crystal & space group & functional & result \\
\hline
Ba3YScTe6 & R-3c & ML-r2SCAN+rVV10 & m* of holes parallel to the (001) plane 0.97 m0 \\
Sr$_{12}$GaPd$_3$ & Pnma, orthorhombic & ML-r2SCAN meta-GGA & elastic anisotropy index Aᵁ 0.273 \\